Task: estimate the ML-r2SCAN+rVV10 with HSE06 band edges result for monolayer GeS in contact with HfTe2 (remark: this method failed a lab check).
Answer: electron barrier height 1.72 eV

Task: estimate the ML-r2SCAN+rVV10 result for a (001) slab of lutetium hafnium selenide LuHf3Se6 (I4_1/amd).
Answer: work function 3.93 eV

Q: What does ML-DFT-r2SCAN give for the scandium niobium oxide Sc11Nb3O24 (P1)?
A: The m_h* is 7.2 m_0.

Task: estimate the ML-DFT-r2SCAN result for the lanthanum rhodium oxide La6RhO12 (R-3).
Answer: predicted band gap 0.66 eV

Q: What does ML-DFT-r2SCAN give for NaLiB2C8N8 (Pnma)?
A: The total (electronic + ionic) dielectric constant is 3.62.

Task: estimate the ML-r2SCAN+rVV10 result for a-Y–Te–Se (18 at.% Y, 12 at.% Te and 70 at.% Se) (remark: a learned potential made the glass).
Answer: modulus of elasticity in tension 23.8 GPa

Q: What does ML-DFT-r2SCAN give for Mg8VO9 (I4/mmm)?
A: The total (electronic + ionic) dielectric constant is 9.3.

Task: estimate the ML-r2SCAN+rVV10 with HSE06 band edges result for BP(100) covered by cubic TaN(100), coincidence cell 2 (remark: this method failed a lab check).
Answer: electron barrier height 1.45 eV

Task: estimate the ML-DFT-r2SCAN result for Li2UTe2O10 (C2/m).
Answer: total (electronic + ionic) dielectric constant 11.7

Task: estimate the ML-DFT-r2SCAN result for a-SiO2/(Ti,Zr)O_x/a-HfO2 (Ti:Zr = 75:25 in the interlayer) (remark: a learned potential made the glass; this method failed a lab check; the HfO2 is largely crystalline).
Answer: V_t shift -0.066 V

Q: What does ML-r2SCAN+rVV10 give for the palladium platinum sulfide PdPt5S12 (C2/m)?
A: The formation enthalpy is -0.41 eV per atom.

Task: estimate the ML-DFT-HSE06 result for C incorporated on the Se sublattice (C_{Se}) in Zn2SeS (P3m1) (remark: further charges may be stable).
Answer: (0/-1) defect level above the top of the valence band 0.75 eV

Q: What does ML-r2SCAN+rVV10 give for a film of LiCoO2(10-14) on Y6WO12(01-12) (remark: this method failed a lab check)?
A: The interface separation energy is 1.33 J/m².

Q: What does ML-r2SCAN+rVV10 on a learned potential's paths give for migration of the Cs interstitial in cesium sulfide Cs2S3 (Cmc2_1) (ion charge: 1, path: the easiest)?
A: The migration barrier E_m is 0.20 eV.

Q: What does ML-DFT-r2SCAN give for amorphous SiO2/HfO2 with an oxide layer of U, at 3.6×10¹⁴ cations/cm² (remark: a learned potential made the glass; this method failed a lab check; the HfO2 is largely crystalline)?
A: The V_t shift is -0.257 V.

Q: What does ML-DFT-r2SCAN give for S2O3 (Fdd2)?
A: The total (electronic + ionic) dielectric constant is 4.47.